Estimates for ideal, clean interfaces

Formula; Theory; Remark; Result
P6/mmm YGa2(10-11) with a Fm-3m Au(111) overlayer; ML-estimated r2SCAN+rVV10; -; work of separation (WoS) 2.53 J m-2
P-6m2 MoP(10-11) on Pnma Cr3C2(001); ML-estimated r2SCAN+rVV10; -; work of separation (WoS) 4.32 J m-2
P63/mmc GaS(0001) with a P63/mmc Pr(0001) overlayer; ML-estimated r2SCAN+rVV10; this method failed a lab check: work of separation; work of separation (WoS) 1.52 J m-2
R3c BiAlO3(11-20) with a Pm-3n Cr3Si(100) overlayer; ML-estimated r2SCAN+rVV10; this method failed a lab check: work of separation; work of separation (WoS) 2.22 J m-2
P21/m V2O5(001) with a Pbcn Mo2C(101) overlayer; ML-estimated r2SCAN+rVV10; this method failed a lab check: work of separation; work of separation (WoS) 3.17 J m-2
Pd(111)–PbO(001) interface; ML-estimated r2SCAN+rVV10; this method failed a lab check: a work of adhesion's change between two substrates; interfacial cleavage energy 1.32 J m-2
Cmcm SrSn(111) on Cmcm BaPd(010); ML-estimated r2SCAN+rVV10; -; work of separation (WoS) 0.79 J m-2
Pnma LaCrO3(001) with a Pm-3m ScF3(110) overlayer; ML-estimated r2SCAN+rVV10; -; work of separation (WoS) 2.32 J m-2
Fm-3m CsF(100) with a P41212 TeO2(101) overlayer; ML-estimated r2SCAN+rVV10; -; work of separation (WoS) 0.38 J m-2
P42/ncm AuBr(001) on P21/m V2O5(001); ML-estimated r2SCAN+rVV10; -; work of separation (WoS) 0.19 J m-2
Fm-3m PtSn2(110) on Pm-3m TmTl(111); ML-estimated r2SCAN+rVV10; -; work of separation (WoS) 2.02 J m-2
Y(0001)–NiSi(011) interface; ML-estimated r2SCAN+rVV10; this method has passed no lab check, and failed one on pairs that react; interfacial cleavage energy 3.46 J m-2
P4/mmm TaRu(101) on R-3c LaCuO3(11-20); ML-estimated r2SCAN+rVV10; -; work of separation (WoS) 5.44 J m-2
Pbam Y4C5(100) with a Pmmn RuB2(001) overlayer; ML-estimated r2SCAN+rVV10; -; work of separation (WoS) 2.21 J m-2
Pnma GdGaO3(001) with a Pnma NaMgF3(001) overlayer; ML-estimated r2SCAN+rVV10; -; work of separation (WoS) 2.38 J m-2
Pm-3m Fe4N(111) on Cmce CoGe2(110); ML-estimated r2SCAN+rVV10; -; work of separation (WoS) 3.85 J m-2
I41/a BaMoO4(101) with a P-3m1 SrMg2As2(10-11) overlayer; ML-estimated r2SCAN+rVV10; -; work of separation (WoS) 0.6 J m-2
Pnma CaTiO3(001) with a Fm-3m SrO(100) overlayer; ML-estimated r2SCAN+rVV10; -; work of separation (WoS) 0.69 J m-2
P42/mmc PtS(101) with an I4/mmm WSi2(001) overlayer; ML-estimated r2SCAN+rVV10; this method failed a lab check: work of separation; work of separation (WoS) 2.23 J m-2
Fm-3m Ag(100) with a P63/mmc Cr2AlC(0001) overlayer; ML-estimated r2SCAN+rVV10; -; work of separation (WoS) 3.03 J m-2
Fm-3m LiH(100) with a Fm-3m RbCl(100) overlayer; ML-estimated r2SCAN+rVV10; -; work of separation (WoS) 0.17 J m-2
I-42d CaGeN2(101) with an I-42d ZnCN2(100) overlayer; ML-estimated r2SCAN+rVV10; -; work of separation (WoS) 1.82 J m-2
P63/mmc Ti2AlC(0001) with a Pm-3m Fe4N(100) overlayer; ML-estimated r2SCAN+rVV10; -; work of separation (WoS) 4.37 J m-2
P213 PdGa(111) on R3m ZrCl2(0001); ML-estimated r2SCAN+rVV10; this method failed a lab check: work of separation; work of separation (WoS) 0.39 J m-2
F-43m AlP(100) with an I4/mmm SrO2(001) overlayer; ML-estimated r2SCAN+rVV10; -; work of separation (WoS) 1.49 J m-2
Fm-3m ThN(100) with a Fm-3m YSe(100) overlayer; ML-estimated r2SCAN+rVV10; -; work of separation (WoS) 1.01 J m-2
Im-3m K(100) with a Pm-3m TbMg(100) overlayer; ML-estimated r2SCAN+rVV10; -; work of separation (WoS) 0.73 J m-2
Fd-3m ZnGa2O4(110) with a Fm-3m Ag(100) overlayer; ML-estimated r2SCAN+rVV10; this method failed a lab check: work of separation; work of separation (WoS) 1.03 J m-2
Pt3Sn(111) on Mo2B(101) (CuAl2 structure); ML-estimated r2SCAN+rVV10; this method has passed no lab check, and failed one on pairs that react; interfacial cleavage energy 3.94 J m-2
P-6m2 TaN(10-11) with a Pm-3m HoTl(100) overlayer; ML-estimated r2SCAN+rVV10; -; work of separation (WoS) 3.57 J m-2
P4/nmm TaMoN(001) on Fm-3m RbCl(100); ML-estimated r2SCAN+rVV10; this method failed a lab check: work of separation; work of separation (WoS) 0.44 J m-2
P63/mmc Hf(10-11) on P63mc GaN(0001)B; ML-estimated r2SCAN+rVV10; this method failed a lab check: work of separation; work of separation (WoS) 4.25 J m-2